The following values are all machine-learning estimates of the named functional's results, rather than calculations or measurements. Some random noise has been added.

For As substituting for Ge at the interface between a-Lu₂O₃ and Ge(100) (remark: an idealized interface; a learned potential made the glass), the bulk-to-interface transfer energy (dopant energy at the best interface site minus that in the semiconductor) at the estimated DFT (r2SCAN) level of theory is -0.5 eV.
The short answer is that the estimated DFT (r2SCAN) dopant segregation energy (positive if the dopant prefers the semiconductor interior to every interface site) for a single Ag interstitial where ScSi meets SiGe(110) (remark: an idealized interface) is -2.2 eV.
Estimated hybrid DFT (HSE06) predicts the binding energy Eb for neutral defects (positive if bound) for a Br–In defect pair (Br(Ge)–In(Si)) in zinc-blende SiGe (compositionally ordered alloy) to be about 2.2 eV.
Estimated hybrid DFT (HSE06) | a vacancy whose nearest neighbours include one P in diamond cubic Si (Fd-3m) with one Zn atom in an interstitial position attached (remark: all defects neutral) | incremental interstitial binding energy | 5.3 eV
Checked the estimated hybrid DFT (HSE06) binding energy E$_{b}$ for neutral defects (positive if bound) for Sc on Al's site next to interstitial Co in wurtzite AlN (P63mc) and got 0.4 eV.
In the estimated hybrid DFT (HSE06) description of the complex formed by W substituting for Ge and C in an interstitial position in zinc-blende GeSi (F-43m, #216, ordered alloy), the association energy for neutral pair from neutral constituents (positive if bound) is 2.4 eV.
For reference, the estimated DFT (r2SCAN) interfacial dopant segregation energy for Sc at an interstitial site at the buried interface of Ir₂Si (Co2Si type)-covered Ge(110) (remark: an idealized interface) is about -2.9 eV.
As for the Wᵢ–Oᵢ complex in zinc-blende AlAs (F4̄3m), the association energy (neutral pair from neutral constituents, isolated defects minus complex) with estimated hybrid DFT (HSE06) comes out at about 1.03 eV.
Estimated r²SCAN+rVV10 puts the relaxed work of separation for Ta(110) bonded to YF₃(111) with 1.00 ML of Cl in between (remark: this method failed a lab check: a work of adhesion's change between two substrates) at about 0.7 J/m^2.
Q: What is the estimated DFT (r2SCAN) segregation energy per atom (most stable interface position minus a position inside the semiconductor) for the Ni_i defect at the interface of Si(111) with an overlayer of ErS (remark: an idealized interface)? A: about -0.9 eV.
For the interstitial-to-cluster binding energy of the complex formed when the Ag interstitial joins a vacancy whose nearest neighbours include four B in Si-I (remark: all defects neutral), estimated hybrid DFT (HSE06) yields 3.7 eV.
